ML-r²SCAN+rVV10 predicts that In$_{7}$AlSb$_{8}$ [F-43m] has a direction-averaged coefficient of linear thermal expansion (CLTE) at 300 K of 5.3 ppm/K.